compound	symmetry	system	theory	remark	result
amorphous GaN/single-layer MoS<sub>2</sub>	-	-	ML-r²SCAN with hybrid band edges	a learned potential made the glass; this method failed a lab check	conduction band offset ΔE<sub>c</sub> (positive if lower in MoS<sub>2</sub>) 0.62 eV
Bi<sub>6</sub>SnPbLi<sub>2</sub>	#160	(11-26) surface plane	an ML model of the study of adsorption in HSE06+D4 (starting from r²SCAN's structures)	-	HSE06+D4 adsorption energy of hydrogen 0.28 eV
BiAg<sub>5</sub>F<sub>8</sub>	#119	-	ML-DFT-r2SCAN	-	hole effective mass 7.3 m0
TaAs<sub>3</sub>O<sub>10</sub>	#139	(110) surface plane	ML-r²SCAN+rVV10	-	ionization potential 8.34 eV
Si<sub>0.69</sub>Ta<sub>0.31</sub>O<sub>1.818</sub>N<sub>0.225</sub> glass	-	-	ML-r²SCAN+rVV10	a learned potential made the glass	ρ 4.15 g/cm³
54GeO<sub>2</sub>-46SiO<sub>2</sub> glass (mol%)	-	-	ML-DFT-r2SCAN	a learned potential made the glass	static relative permittivity ε<sub>r</sub> 4.67
Ca2Mg7BiRh52	Fm-3m	-	ML-DFT-r2SCAN	-	unscreened plasma frequency 4.21 eV
amorphous Sr37Si27B22Ti14 oxide	-	-	ML-r²SCAN with HSE06's shift	a learned potential made the glass; this method failed a lab check	predicted optical band gap (Tauc) 4.66 eV
orthorhombic perovskite InPrO<sub>3</sub>	-	Mg<sub>In</sub> center	ML-r²SCAN with HSE06 band edges	further charges may be stable; 4f levels left out	(0/-) level relative to the valence band maximum 0.61 eV
tetragonal In(101) deposited on tetragonal InGaSb<sub>2</sub>(001) [zincblende (100)]	-	-	ML-r²SCAN+rVV10	this method failed a lab check	ideal work of separation (W<sub>sep</sub>) 0.87 J m⁻²
54TiO<sub>2</sub>-35SiO<sub>2</sub>-11HfO<sub>2</sub> glass (mol%)	-	-	ML-r²SCAN+rVV10	a learned potential made the glass	Young modulus 93 GPa
LaGa<sub>0.25</sub>Y<sub>0.75</sub>O<sub>3</sub>–NaNbO<sub>3</sub> heterointerface, pseudomorphic on SmScO<sub>3</sub>(001)	-	-	an ML model of a dielectric-dependent hybrid + SOC	this method failed a lab check	conduction band offset ΔE<sub>c</sub> (positive if lower in LaGa<sub>0.25</sub>Y<sub>0.75</sub>O<sub>3</sub>) -3.26 eV
ZnCu<sub>2</sub>SiOS<sub>3</sub>	#8	(010) surface plane	an ML model of the study of adsorption in HSE06 (starting from r²SCAN's structures)	-	DFT-HSE06 adsorption energy of atomic sulfur 0.24 eV
Mn<sub>2</sub>O<sub>4</sub>In	#14	-	ML-HSE06, on the structure from r²SCAN+U	-	high-frequency dielectric constant ε<sub>∞</sub> 4.86
MgSrP<sub>3</sub>O<sub>2</sub>N<sub>5</sub>	#14	Al<sub>Mg</sub> center	ML-DFT-HSE06	further charges may be stable	(0/-) level relative to the valence band maximum 5.02 eV
AsO2F	Cc	-	ML-DFT-r2SCAN	without LO-TO splitting	highest Γ-point phonon frequency 931 cm-1
AsSe<sub>2</sub>	#109	-	ML-r²SCAN+D4	-	B<sub>0</sub> 16.9 GPa
UIn<sub>2</sub>O<sub>6</sub>	#4	-	ML-r²SCANh	-	static dielectric constant κ 15.5
YO<sub>2</sub>H	#11	(001) surface plane	ML-DFT-r2SCAN	-	ionization potential 4.76 eV
Sr<sub>0.5</sub>Pb<sub>0.5</sub>TiO<sub>3</sub>–BaGeO<sub>3</sub> heterointerface, pseudomorphic on NdScO<sub>3</sub>(001)	-	-	an ML model of a dielectric-dependent hybrid + SOC	this method failed a lab check	conduction band offset ΔE<sub>c</sub> (positive if lower in Sr<sub>0.5</sub>Pb<sub>0.5</sub>TiO<sub>3</sub>) -1.67 eV
ZrTiIn3PO11	C2/m	-	ML-GW (G0W0@r²SCAN)	-	predicted VBM–CBM gap 4.20 eV
Sr<sub>0.49</sub>Si<sub>0.38</sub>Nb<sub>0.13</sub>O<sub>0.787</sub>N<sub>0.525</sub> glass	-	-	an ML model of a learned potential	-	ρ 4.03 g/cm³
Nb<sub>5</sub>Sb<sub>4</sub>	#87	(100) surface plane	ML-DFT-PBEsol	-	electron work function 4.56 eV
amorphous Al46Au28Si16Sc10 oxide	-	-	ML-DFT-r2SCAN	a learned potential made the glass	energy of formation per atom -2.64 eV/atom
K3TiO3(NH2)	P-1	Ba on K's site	ML-DFT-HSE06	further charges may be stable	(+/0) level relative to the valence band maximum 4.71 eV
Ta<sub>3</sub>Ti<sub>2</sub>Ge<sub>3</sub>	#47	-	ML-DFT-r2SCAN	-	formation energy per atom -0.45 eV/atom
β-AlIn<sub>0.25</sub>Ga<sub>0.75</sub>O<sub>3</sub>–β-AlGaO<sub>3</sub> heterointerface, pseudomorphic on β-Ga<sub>2</sub>O<sub>3</sub>(−201)	-	-	an ML model of a dielectric-dependent hybrid + SOC	this method failed a lab check	conduction band offset ΔE<sub>c</sub> (positive if lower in β-AlIn<sub>0.25</sub>Ga<sub>0.75</sub>O<sub>3</sub>) 0.18 eV
Ca12Fe6Ga	Im-3	-	ML-DFT-r2SCAN	-	predicted VBM–CBM gap 0.00 eV
74.2SiO<sub>2</sub>-13.2Al<sub>2</sub>O<sub>3</sub>-12.6La<sub>2</sub>O<sub>3</sub> glass (mol%)	-	-	ML-DFT-r2SCAN	a learned potential made the glass	energy of formation per atom -3.13 eV/atom
rhombohedral PdCoO<sub>2</sub>(01-12) deposited on cubic LaSn<sub>3</sub>(110)	-	-	ML-r²SCAN+rVV10	this method failed a lab check	ideal work of separation (W<sub>sep</sub>) 1.89 J m⁻²
Al<sub>2</sub>Be<sub>2</sub>O<sub>5</sub>	#46	-	ML-DFT-r2SCAN	-	high-frequency dielectric constant ε<sub>∞</sub> 2.98
Fe<sub>2</sub>MgY	#99	(102) surface plane	ML-DFT-r2SCAN	-	electron work function 3.46 eV